* Er0.7La0.3O0.91N0.39/GaN interface: ML-r2SCAN with hybrid band edges (remark: a learned potential made the glass; this method failed a lab check; 4f levels left out) CBO (Er0.7La0.3O0.91N0.39 − GaN) 0.8 eV